Estimated by a model fitted to DFT

With ML-predicted r2SCAN+rVV10, we obtain for Ag3Sn(100) [Pmmn] grown on Na2PtO2(011) [Immm] (remark: this method failed a lab check: work of separation) a work per unit area to separate the interface into two free surfaces of 0.67 J m⁻². With ML-predicted r2SCAN+rVV10, we obtain for ZrSiSe(001) [P4/nmm] grown on ZnSe(100) [F-43m] (remark: this method failed a lab check: work of separation) a work per unit area to separate the interface into two free surfaces of 0.28 J m⁻². With ML-predicted r2SCAN+rVV10, we obtain for GeAsSe(001) [Pnna] grown on Cu2ZnGeS4(001) [I-42m] a work per unit area to separate the interface into two free surfaces of 0.46 J m⁻². Calculations on Cu3Al(100) [Pmmn] grown on RhTe(10-10) [P63/mmc] with ML-predicted r2SCAN+rVV10 yield a work per unit area to separate the interface into two free surfaces of 1.51 J m⁻².